monoclinic AgGaSn<sub>2</sub>Bi<sub>4</sub> (#11) was studied in ML-r2SCAN+rVV10, where its absorptive part ε<sub>2</sub> of the interband dielectric function averaged from 800 to 2500 nm equals 73.0.
La3Au3Zn8 (Immm) was studied in ML-r2SCAN, where its absorptive part ε<sub>2</sub> of the interband dielectric function averaged from 800 to 2500 nm equals 50.2.
Within ML-r2SCAN, rhombohedral SrRh<sub>2</sub>Zn (#166) is found to have an absorptive part ε<sub>2</sub> of the interband dielectric function averaged from 800 to 2500 nm of 31.3.
Within ML-r2SCAN, tetragonal Y<sub>3</sub>Zr<sub>3</sub>Zn<sub>5</sub>Pd<sub>19</sub> (#109) is found to have an absorptive part ε<sub>2</sub> of the interband dielectric function averaged from 800 to 2500 nm of 33.4.
Within ML-r2SCAN, La3Ni4Ag2 (P1) is found to have an absorptive part ε<sub>2</sub> of the interband dielectric function averaged from 800 to 2500 nm of 38.4.
Within ML-r2SCAN, Ca2Pt2Au (Immm) is found to have an absorptive part ε<sub>2</sub> of the interband dielectric function averaged from 800 to 2500 nm of 19.4.
orthorhombic Sc<sub>2</sub>HfPt<sub>3</sub>Sn<sub>3</sub> (#38) was studied in ML-r2SCAN, where its absorptive part ε<sub>2</sub> of the interband dielectric function averaged from 800 to 2500 nm equals 15.0.
Within ML-r2SCAN, F3In4Sn4 (Immm) is found to have an absorptive part ε<sub>2</sub> of the interband dielectric function averaged from 800 to 2500 nm of 46.6.
Within ML-r2SCAN, orthorhombic Sr<sub>3</sub>Pt<sub>2</sub>Pd<sub>9</sub> (#71) is found to have an absorptive part ε<sub>2</sub> of the interband dielectric function averaged from 800 to 2500 nm of 36.0.
tetragonal Sr<sub>6</sub>La<sub>11</sub>ZnNi<sub>4</sub> (#107) was studied in ML-r2SCAN, where its absorptive part ε<sub>2</sub> of the interband dielectric function averaged from 800 to 2500 nm equals 41.0.
orthorhombic Pd<sub>2</sub>Pt<sub>6</sub>AlSi (#38) was studied in ML-r2SCAN, where its absorptive part ε<sub>2</sub> of the interband dielectric function averaged from 800 to 2500 nm equals 51.6.
orthorhombic Sc<sub>3</sub>Mg<sub>3</sub>Rh<sub>2</sub> (#47) was studied in ML-r2SCAN, where its absorptive part ε<sub>2</sub> of the interband dielectric function averaged from 800 to 2500 nm equals 36.6.
Within ML-r2SCAN, hexagonal Y<sub>4</sub>Hf<sub>3</sub>VNi<sub>2</sub>Ir<sub>6</sub> (#186) is found to have an absorptive part ε<sub>2</sub> of the interband dielectric function averaged from 800 to 2500 nm of 40.1.
Ca2Ta2Ti4Nb2GaPd (P-3m1) was studied in ML-r2SCAN, where its absorptive part ε<sub>2</sub> of the interband dielectric function averaged from 800 to 2500 nm equals 43.4.
Within ML-r2SCAN, rhombohedral La<sub>2</sub>Ag<sub>12</sub>Sb<sub>5</sub> (#166) is found to have an absorptive part ε<sub>2</sub> of the interband dielectric function averaged from 800 to 2500 nm of 27.3.
Within ML-r2SCAN, monoclinic CrAu<sub>7</sub>Bi (#8) is found to have an absorptive part ε<sub>2</sub> of the interband dielectric function averaged from 800 to 2500 nm of 55.7.